Ti2OF8 (space group P1) by ML-r2SCAN+U+rVV10 and HSE06 -> largest longitudinal d 9.3 pC/N